Surrogate-model predictions

{"compound": "zircon (ZrSiO4)", "system": "complex of a Si vacancy and a Zn dopant on a Si site (V(Si)–Zn(Si))", "method": "ML-predicted HSE06", "pairing energy (positive means attraction) for (Zn(Si)–V(Si)) (q = -3) formed from Zn(Si) (q = -2) + V(Si) (q = -1) [eV]": -0.16}